Surrogate-model predictions

With ML-r2SCAN, we obtain for the 0 state of Mn_i in bixbyite Sc2O3 a migration barrier of 0.85 eV. With estimated HSE06, we obtain for interstitial palladium diffusion in InGaAs2 (space group P-4m2) (ordered zinc-blende, charge +2) a migration barrier of 0.55 eV. With ML-estimated r2SCAN, we obtain for Bi interstitial with charge +3 in Cu2O (cuprite) a long-range migration barrier of 0.91 eV. With surrogate r2SCAN, we obtain for As on Nb moving with a neighbouring V_Nb in Nb (bcc) a migration barrier of 1.09 eV. Calculations on C atom at an interstitial site in the +4 charge state in In2O3 (space group Ia-3) (bixbyite) with estimated HSE06 yield a migration energy of 1.81 eV. Calculations on interstitial Al atoms carrying total charge +1 in SrTiO3 (space group I4/mcm) (tetragonal) with surrogate r2SCAN yield a kinetic barrier to long-range diffusion of 1.23 eV. Calculations on the -6 state of vacancy-mediated Ba_Ti (V_Ti partner) in anatase TiO2 with ML-estimated r2SCAN yield an energy barrier for diffusion (excluding formation) of 2.26 eV. With surrogate r2SCAN, we obtain for C_Al bound to a nearest-neighbour Al vacancy with charge -2 in wurtzite AlN a migration barrier of 3.28 eV. Calculations on Fe migration by the interstitial mechanism in HfO2 (space group Pca21) (polar orthorhombic, charge 0) with ML-estimated r2SCAN yield a migration energy of 1.52 eV. Calculations on the +2 state of Cu on interstitial sites in wurtzite ZnO with ML-estimated r2SCAN yield a rate-limiting migration barrier of 0.65 eV. With ML-predicted r2SCAN, we obtain for mobile interstitial N, q = 0 in α-quartz SiO2 a diffusion barrier of 1.3 eV. With ML-predicted r2SCAN, we obtain for interstitial Pt atoms carrying total charge +2 in Si (space group Fd-3m) (diamond-cubic) a migration enthalpy of 0.85 eV. Calculations on Te_int(0) in Ge (space group Fd-3m) (diamond-cubic) with ML-estimated HSE06 yield a migration energy of 1.36 eV. Calculations on interstitial Pt carrying total charge 0 in MgO (space group Fm-3m) (rock-salt) with surrogate r2SCAN yield a migration enthalpy of 0.87 eV. With surrogate HSE06, we obtain for the Ca_Al-V_Al pair in charge state -4 in AlAs (zinc-blende) a long-range migration barrier of 2.22 eV. Calculations on the interstitial Cu atom, q = 0 in SiC (4H) with ML-HSE06 yield a kinetic barrier to long-range diffusion of 1.23 eV. Calculations on As(i) with charge 0 in zinc-blende ZnSe with estimated HSE06 yield a migration barrier of 0.56 eV. Calculations on S_P–V_P pair, q = -2 in zinc-blende InP with ML-predicted r2SCAN yield a migration barrier of 2.37 eV. With surrogate r2SCAN, we obtain for Mg(i) in charge state 0 in SiGe, ordered as zinc blende (the real alloy is random) a kinetic barrier to long-range diffusion of 1.32 eV. Calculations on diffusing Lu interstitials in charge state +3 in GeO2 (space group P3121) (α-quartz) with ML-estimated r2SCAN yield a migration energy of 0.97 eV. With ML-r2SCAN, we obtain for the Re_Zr-V_Zr pair [-3] in monoclinic ZrO2 a hopping barrier for long-range diffusion of 3.32 eV. Calculations on the Si interstitial [+1] in zinc-blende ZnTe with ML-predicted HSE06 yield an activation energy for migration of 0.64 eV. Calculations on the Nb interstitial, q = +3 in hafnon, HfSiO4 with surrogate r2SCAN yield an energy barrier for diffusion (excluding formation) of 0.63 eV. Calculations on the Cr interstitial in charge state +2 in BN (zinc-blende) with ML-r2SCAN yield a rate-limiting migration barrier of 2.44 eV.